Surrogate-model predictions

* orthorhombic W2C(101) grown on cubic ZrO2(111): ML-estimated r²SCAN+rVV10 (remark: this method failed a lab check: work of separation) interface separation energy 1.98 J/m^2
* hexagonal HfB2(0001) grown on zircon-type TaBO4(100): ML-estimated r²SCAN+rVV10 (remark: this method failed a lab check: work of separation) interface separation energy 3.06 J/m^2